- AgBe2GaS4 (space group I-4, No. 82): ML-DD-RSH-CAM with spin-orbit coupling estimated VBM–CBM gap 4.07 eV
- RaBaSiO4 (space group Pnma): an ML model of an optimally tuned hybrid with spin-orbit coupling estimated VBM–CBM gap 7.33 eV
- AgZnGaSe2S (space group C222, No. 21): ML-hybrid DFT (HSE06) estimated VBM–CBM gap 1.75 eV
- Ca2SnMoO6 (space group P21/c): ML-hybrid DFT (HSE06) estimated VBM–CBM gap 1.63 eV
- Sm3Ti3O8Se2 (space group P21/m): ML-hybrid DFT (HSE06) (remark: 4f levels left out) estimated VBM–CBM gap 1.79 eV
- Li4Ca4Sb3P (space group Pmn21, No. 31): ML-DD-RSH-CAM with spin-orbit coupling estimated VBM–CBM gap 1.33 eV
- Ca2GeBr6 (space group P2/c, No. 13): ML-hybrid DFT (HSE06) estimated VBM–CBM gap 4.30 eV
- BaAg2F6 (space group P21/m, No. 11): ML-hybrid DFT (HSE06) estimated VBM–CBM gap 2.91 eV